Crystal	Space group	Functional	Result
BaPtTiGa5	Imm2, #44	ML-DFT-r2SCAN	reflectance at 550 nm 56.1 %
lithium zirconate	C2/c, #15	ML-r2SCAN + SOC	hole-band spin splitting 0.00 meV